# Predictions of a model fitted to DFT

At the ML-r²SCAN+rVV10 with HSE06 band edges level, an Al vacancy in AlGaCu₂S₄ [No. 143] (remark: further charges may be stable) shows an ε(0/1-) − E_v of 0.37 eV. At the ML-r²SCAN level, Nd2ZnO4 [C2/m] shows a static ε_r of 17.2. According to ML-r²SCAN+rVV10, Mo₄Y₃NaSe₁₂ [No. 62] has a conduction-band effective mass of 1.73 m_e. According to ML-r²SCAN+rVV10, amorphous Zr67Al26Sc7 oxide (remark: a learned potential made the glass) has an elastic modulus (E) of 143 GPa.